According to ML-r2SCAN with HSE06 band edges, V3Si on SiGe(110) (remark: this method failed a lab check) has an n-type Schottky barrier height of 0.60 eV.
According to ML-r2SCAN with HSE06 band edges, Pm replacing Sr in SrGe4O9 (space group C2) (growth conditions most conducive to defect formation) (remark: further charges may be stable) has a formation energy with the Fermi level at midgap of -0.45 eV.
At the ML-HSE06+SOC level, the indium arsenide/In0.125Al0.875As0.125Sb0.875 interface on a (110) InAs substrate (remark: this method failed a lab check) shows a conduction-band edge of In0.125Al0.875As0.125Sb0.875 above that of InAs of 1.34 eV.
According to ML-r2SCAN+D4, from the Fermi surface, zirconium monotelluride (space group P4/nmm) has an average plasma frequency of 2.75 eV.
At the ML-DFT-r2SCAN level, 25Ta2O5·47.5HfO2·27.5SiO2 glass (remark: a learned potential made the glass) shows a static k value of 13.3.
According to ML-r2SCAN+rVV10 with HSE06 band edges, rhombohedral barium hexafluorostannate (01-12) with a L21 Co2FeAl(100) overlayer (remark: this method failed a lab check) has an n-type Schottky barrier height of 1.01 eV.
At the ML-r2SCAN+rVV10 level, ordered GaSb0.1As0.7P0.2 (space group R-3) shows a K_0 of 73 GPa.
According to ML-DFT-r2SCAN, Si55C14N31 glass (at.%, ρ = 2.445 g/cm³) (remark: a learned potential made the glass) has a static k value of 11.4.
At the ML-r2SCAN+rVV10 with HSE06 band edges level, orthorhombic Gd3GaO6(110) with a delafossite PtCoO2(0001) overlayer (remark: this method failed a lab check; 4f levels left out) shows an n-type Schottky barrier height of 2.51 eV.
According to ML-DFT-r2SCAN, ThCo15Ni3S25 (space group P4mm) has a shear modulus G of 55 GPa.
At the ML-DFT-HSE06 level, Si2As2O7 (space group P3) shows an estimated E_gap of 5.98 eV.
According to ML-r2SCAN+rVV10 with HSE06 band edges, cubic calcium sulfide (100) with a hexagonal magnesium(0001) overlayer (remark: this method failed a lab check) has an n-type Schottky barrier height of 0.75 eV.